Estimated by a model fitted to DFT

Formula	System	Functional	Remark	E(+2/+1) − E_VBM [eV]
bixbyite In2O3	nearest-neighbor pair of Zr in place of one In atom and B at an In site	ML-HSE06	shallow levels aren't counted	0.42